Calculated results with some random noise added

monoclinic HfO2 (space group P21/c), complex of a single C atom replacing O and an interstitial H atom at nearest-neighbour separation by approximate HSE06 => binding energy, neutral complex from neutral partners 4.43 eV
2H-AlN, nearest-neighbor pair of the Al vacancy and a Zn atom occupying an Al site by approximate HSE06 (remark: Zn_Al–v_Al can rearrange into a lower defect; v_Al can rearrange into a lower defect) => reaction energy gain for Zn_Al(-1) + v_Al(+1) → Zn_Al–v_Al(0) 0.8 eV
4H-SiC, vacancy of Si next to interstitial H by approximate HSE06 (remark: v_Si–H_i can rearrange into a lower defect) => -2/-3 thermodynamic level (from VBM) 3.08 eV
wurtzite GaN, complex of boron at a gallium site and iron substituting for gallium by approximate HSE06 => binding energy for B_Ga(0) + Fe_Ga(-1) → B_Ga–Fe_Ga(-1) 0.16 eV
diamond cubic Si, Bi substituting for Si next to Sn on the Si sublattice by approximate HSE06 => pair binding energy (Bi_Si(+1) + Sn_Si(0) → Bi_Si–Sn_Si(+1)) -0.11 eV